Rough figures, taken from calculations and perturbed at random

With approximate HSE06, we obtain for N on the O site beside C in place of one Al atom in α-Al2O3 a binding energy associated with C_Al(+1) + N_O(-1) → C_Al–N_O(0) of 2.92 eV. With approximate HSE06, we obtain for Y substituting for Hf and a single Sr atom replacing Hf side by side in monoclinic HfO2 (remark: the host may rearrange around Sr_Hf–Y_Hf(0); the host may rearrange around Sr_Hf(+1)) a stabilization energy of the pair in Sr_Hf(+1) + Y_Hf(-1) → Sr_Hf–Y_Hf(0) of 0.76 eV. With approximate HSE06, we obtain for Al on Ge's site next to interstitial Li in diamond-cubic Ge (Fd-3m) a binding energy associated with Al_Ge(-1) + Li_i(+1) → Al_Ge–Li_i(0) of 0.29 eV. With approximate HSE06, we obtain for a complex of Be in place of one Si atom and a F atom at an interstitial site in 4H-SiC (remark: the host may rearrange around Be_Si–F_i(+1); Be_Si–F_i can rearrange into a lower defect) an association energy for Be_Si(0) + F_i(+1) → Be_Si–F_i(+1) of 2.4 eV.